{"formula": "La3O4Al7", "sg": "C2/m", "case": "Al and O on each other's sites, charge: 0", "xc": "ML-r2SCAN", "energy to exchange two nearby atoms [eV]": 2.68}
{"formula": "La5Ti4RuO18", "sg": "R3", "case": "La and Ti on each other's sites, charge: 0", "xc": "ML-r2SCAN", "energy to exchange two nearby atoms [eV]": 3.23}
{"formula": "Cd2SeS", "sg": "I-42d", "case": "S and Se on each other's sites, charge: 0", "xc": "ML-r²SCAN+rVV10", "energy to exchange two nearby atoms [eV]": 0.07}
{"formula": "Y2VO5", "sg": "C2/c", "case": "V and Y on each other's sites, charge: 0", "xc": "ML-r²SCAN+U", "energy to exchange two nearby atoms [eV]": 2.43}
{"formula": "Ti₃Eu₅S₁₂", "sg": "P-62m, #189", "case": "interchange of one Eu atom and one Ti atom, charge: 0", "xc": "ML-r2SCAN", "energy to exchange two nearby atoms [eV]": 1.99}
{"formula": "Ni₈V₂B", "sg": "Immm, #71", "case": "interchange of one V atom and one Ni atom, charge: 0", "xc": "ML-r2SCAN", "energy to exchange two nearby atoms [eV]": 0.91}
{"formula": "Cu₃PdSr₂Sb₄", "sg": "P-4m2, #115", "case": "interchange of one Pd atom and one Sb atom, charge: 0", "xc": "ML-r2SCAN", "energy to exchange two nearby atoms [eV]": 1.11}
{"formula": "Cu₂ZrAs₂", "sg": "P-3m1, #164", "case": "interchange of one As atom and one Zr atom, charge: 0", "xc": "ML-r2SCAN", "energy to exchange two nearby atoms [eV]": 4.69}
{"formula": "SiMo₂O₈", "sg": "C2/m, #12", "case": "interchange of one Mo atom and one Si atom, charge: 0", "xc": "ML-r²SCAN+rVV10", "energy to exchange two nearby atoms [eV]": 2.33}
{"formula": "Pd₃Si", "sg": "Fm-3m, #225", "case": "interchange of one Pd atom and one Si atom, charge: 0", "xc": "ML-r2SCAN", "energy to exchange two nearby atoms [eV]": 1.98}
{"formula": "Zn₂Si₃O₈", "sg": "P4₃32, #212", "case": "interchange of one Si atom and one Zn atom, charge: 0", "xc": "ML-r2SCAN", "energy to exchange two nearby atoms [eV]": 3.14}
{"formula": "RhAlLu", "sg": "P-6m2, #187", "case": "interchange of one Al atom and one Rh atom, charge: 0", "xc": "ML-r2SCAN", "energy to exchange two nearby atoms [eV]": 1.21}
{"formula": "Fe₄NiTe₄", "sg": "P-6m2, #187", "case": "interchange of one Ni atom and one Fe atom, charge: 0", "xc": "ML-r2SCAN", "energy to exchange two nearby atoms [eV]": 0.34}
{"formula": "AgBi6S9", "sg": "C2/m", "case": "Ag and Bi on each other's sites, charge: 0", "xc": "ML-r²SCAN+rVV10", "energy to exchange two nearby atoms [eV]": -0.06}
{"formula": "B3 CaSe", "case": "interchange of one Ca atom and one Se atom, charge: 0", "xc": "ML-r2SCAN", "energy to exchange two nearby atoms [eV]": 7.31}
{"formula": "AuW", "sg": "P21/m", "case": "W and Au on each other's sites, charge: 0", "xc": "ML-r2SCAN", "energy to exchange two nearby atoms [eV]": 2.31}